* C10H8N14Zn [P-1]: ML-r2SCAN+rVV10 estimated band gap 3.0 eV
* tetragonal Pd₅CuZnH₃(213) surface [I4mm]: ML-r2SCAN+rVV10 work function 4.9 eV
* β-Al₁.₂₅In₀.₂₅Ga₀.₅O₃/β-(AlₓGa₁₋ₓ)₂O₃ (x = 0.75) interface (substrate: β-Ga₂O₃(010)): an ML model of a dielectric-dependent hybrid with spin–orbit coupling (remark: this method failed a lab check) electron barrier from the first layer into the second 0.7 eV
* delafossite PtCoO₂(0001) deposited on t-ZrO₂(100): ML-r2SCAN+rVV10 with HSE06 band edges (remark: this method failed a lab check) electron barrier 2.1 eV
* Na14Ni2O9 [P-3], Na migration by the interstitial mechanism, charge: 1, path: the easiest: ML-HSE06 on a learned potential's paths migration barrier 0.5 eV
* orthorhombic ScSbS₃ [Cmc2₁]: ML-rev-vdW-DF2 estimated band gap 0.9 eV
* rhombohedral ZnNi₃S₄ [R3m]: ML-r2SCAN+rVV10 shear modulus 33 GPa
* tetragonal Sc₅B₂Pt [I4/mcm]: ML-r2SCAN plasma frequency 2.0 eV
* non-crystalline Ga₀.₁₈Si₀.₀₆Te₀.₂₉S₀.₄₇: ML-r2SCAN+D3 (remark: a learned potential made the glass) formation energy -0.4 eV/atom
* Bi2Sn4Se7 [C2/m]: ML-r2SCAN+rVV10 (remark: without LO-TO splitting) highest zone-center phonon frequency 162 cm⁻¹
* monoclinic BaAg(SeO₄)₂ [C2]: ML-r2SCAN electronic permittivity 3.8
* Ti24Al3CoTe8 [P-62m]: ML-r2SCAN, from the Fermi surface mean plasma frequency 1.8 eV
* monoclinic MnCrSe₄ [Pm]: ML-r2SCAN bulk modulus 34 GPa
* GaLa3O6 [P-1], (100) surface, from the bulk band edges: ML-r2SCAN ionization potential 4.9 eV
* monoclinic InGaTe₃ [Cm], point defect N(Te): ML-HSE06 (remark: further charges may be stable) transition level above valence band (+1/0) 0.0 eV
* tetragonal KSi₂As₃ [I4̄m2]: ML-HSE06 estimated band gap 0.8 eV